Properties predicted by machine learning for real and hypothetical materials (not first-principles results)

With ML-HSE06 hybrid DFT, we obtain for a vacancy on the Sc sublattice in Sc₂O₃ (space group Ia-3) (remark: further charges may be stable) a (+1/0) thermodynamic transition level above the valence band edge of 1.12 eV. With ML-r2SCAN+rVV10, we obtain for HgGa₂Se₄ (space group P-42m) a conduction-band effective mass of 0.129 m_e. Calculations on MgV₂Ru₃ (space group P4/mmm) with ML-r2SCAN meta-GGA yield a predicted bandgap energy of 0.00 eV. With ML-r2SCAN with HSE06 band edges, we obtain for Ga on Cs's site in Cs3LaBi2O6 (space group P-3m1) (remark: further charges may be stable) a (+1/0) thermodynamic transition level above the valence band edge of 2.06 eV. With ML-r2SCAN meta-GGA, we obtain for the RbCaSe₃ (11-20) surface (space group R-3) an ionisation energy of 4.24 eV. With ML-HSE06 hybrid DFT, we obtain for the (10-17) surface of CuSnO3 (space group R-3) (from the bulk band edges) an ionisation energy of 7.69 eV. With ML-r2SCAN+rVV10, we obtain for Fm-3m MgO(100) on P2₁/c ZrO₂(110), lattice match 2 (remark: this method failed a lab check) a work of interfacial separation of 1.06 J m⁻². Calculations on the (112) surface of HgS2 (space group P-421m) (from the bulk band edges) with ML-r2SCAN meta-GGA yield an ionisation energy of 5.65 eV. With ML-r2SCAN with HSE06 band edges, we obtain for a N-on-O substitution in ScVO₄ (space group I4₁/amd) (growth conditions most conducive to defect formation) (remark: further charges may be stable) a defect formation energy with E_F halfway between the VBM and CBM of 3.45 eV. With ML-r2SCAN meta-GGA, we obtain for In₃Ti (space group Pm-3m) a predicted bandgap energy of 0.00 eV. Calculations on the monolayer WS₂/NbN(100) interface with ML-r2SCAN+rVV10 with HSE06 band edges (remark: this method failed a lab check) yield an electron barrier height of 0.24 eV. With ML-r2SCAN with HSE06 band edges, we obtain for SiGe(100) contacted by BaSi₆ (remark: this method failed a lab check) an electron barrier height of 0.77 eV. With ML-r2SCAN+rVV10 with HSE06 band edges, we obtain for P4₁2₁2 GeO₂(001) contacted by Cmcm ZrSi₂(010) (remark: this method failed a lab check) an electron barrier height of 0.98 eV. Calculations on Pm-3m TbMg(110) on P-3m1 La2O3(0001), fit 3 with ML-r2SCAN+rVV10 with HSE06 band edges (remark: this method failed a lab check; 4f levels left out) yield an electron barrier height of 0.99 eV. With ML-r2SCAN+rVV10, we obtain for amorphous SiO₂-MgO (33 mol% MgO, balance SiO₂) (remark: a learned potential made the glass) an elastic modulus of 80 GPa. Calculations on C6H21BS3Mo (space group Cc) with ML-r2SCAN+rVV10 yield a m_h of 19.9 m_e.